# Estimates from a network trained on simulations

1. Sc2Cr4Si5 (Ibam), paired Cr-on-Si and Si-on-Cr antisites, charge: 0: ML-DFT (r2SCAN) energy to exchange two nearby atoms 1.8 eV
2. ordered ZnSiSb0.5P1.5 (C2), paired Si-on-Sb and Sb-on-Si antisites, charge: 0: ML-r²SCAN+rVV10 energy to exchange two nearby atoms 0.8 eV
3. Ag2ScSbO5 (C2), paired Sb-on-Ag and Ag-on-Sb antisites, charge: 0: ML-r²SCAN+rVV10 energy to exchange two nearby atoms 3.0 eV
4. V3Ni4Pt (I4/mmm), paired Pt-on-V and V-on-Pt antisites, charge: 0: ML-DFT (r2SCAN) energy to exchange two nearby atoms 0.6 eV
5. BaY2O4 (Pnma), paired Ba-on-Y and Y-on-Ba antisites, charge: 0: ML-DFT (r2SCAN) energy to exchange two nearby atoms 2.2 eV
6. FeNi2ZnC (P4/mmm), Zn and C on each other's sites, charge: 0: ML-DFT (r2SCAN) energy to exchange two nearby atoms 2.8 eV
7. BaTiRuP2 (I-4m2), paired Ba-on-Ru and Ru-on-Ba antisites, charge: 0: ML-DFT (r2SCAN) energy to exchange two nearby atoms 5.9 eV
8. Sc6WO12 (R-3), paired W-on-Sc and Sc-on-W antisites, charge: 0: ML-DFT (r2SCAN) energy to exchange two nearby atoms 1.5 eV
9. CaY2S4 (Pnma), Ca and Y on each other's sites, charge: 0: ML-DFT (r2SCAN) energy to exchange two nearby atoms 0.7 eV
10. ZnAl2SiN4 (I-42m), paired Al-on-Si and Si-on-Al antisites, charge: 0: ML-DFT (r2SCAN) energy to exchange two nearby atoms 0.8 eV
11. CaPd4O8 (R-3m), paired Ca-on-Pd and Pd-on-Ca antisites, charge: 0: ML-r²SCAN+U energy to exchange two nearby atoms 1.6 eV
12. Ba4AlSbO8 (Cmmm), Al and Sb on each other's sites, charge: 0: ML-DFT (r2SCAN) energy to exchange two nearby atoms 0.9 eV